crystalline MoTiN2 on amorphous Al2O3 with 7 O/nm² between them by ML-r²SCAN (remark: a learned potential made the glass; this method failed a lab check) → effective work function of the metal on the dielectric 6.16 eV
melt-quenched amorphous silicon boron zirconium oxynitride (B/(Si+B+Zr) = 0.36, Zr/(Si+B+Zr) = 0.2, N/(N+O) = 0.47) by ML-r²SCAN (remark: a learned potential made the glass) → dielectric constant κ (static) 8.6
monoclinic Er4Ni2InGe4 (001) surface (C2/m) by ML-r²SCAN → electron work function 3.63 eV
monoclinic ordered CaTe0.5Se0.5 (Cm), substitutional lanthanum on the calcium site, in the growth that favours it most by ML-r²SCAN+rVV10 with HSE06 band edges (remark: further charges may be stable) → defect formation energy at mid-gap -0.31 eV
orthorhombic Ta4FeS2 (Cmcm) by ML-r²SCAN → estimated E_gap 0.00 eV
tetragonal NbV3O10 (P4), neutral oxygen vacancy, O-rich by ML-r²SCAN → ΔEf 1.81 eV
rhombohedral Al7O3N5 (11-20) surface (R3m) by ML-r²SCAN → surface energy 2.32 J m-2
orthorhombic CoF (Cmcm), neutral fluorine vacancy, F-rich by ML-r²SCAN → ΔEf 4.34 eV
tetragonal BaMg2As2 (I4/mmm) by ML-r²SCAN+rVV10 → me* 0.36 m0
monoclinic CrSi4N14 (C2/m) by ML-r²SCAN → formation enthalpy -0.27 eV/atom
rhombohedral FeSn3S7 (R-3) by ML-r²SCAN+rVV10 → rigidity modulus 24.1 GPa
rhombohedral ordered Ba0.5Ca0.5Ag5 (R-3m) by ML-r²SCAN → estimated E_gap 0.00 eV
interface between YSe and Si (001), with segregated As by ML-r²SCAN with HSE06 band edges (remark: this method failed a lab check) → φBn 0.41 eV
monoclinic Er2Cu3Si2 (001) surface (C2/m) by ML-r²SCAN → electron work function 3.69 eV
melt-quenched amorphous strontium silicon oxynitride (Si/(Sr+Si) = 0.5, N/(N+O) = 0.14) by ML-r²SCAN with HSE06's shift (remark: a learned potential made the glass; this method failed a lab check) → estimated optical gap E_opt from Tauc extrapolation 5.01 eV
orthorhombic Au2O3 (100) grown on monoclinic TaSb2 (20-1) by ML-r²SCAN+rVV10 (remark: this method failed a lab check) → work of separation per unit area 3.03 J m-2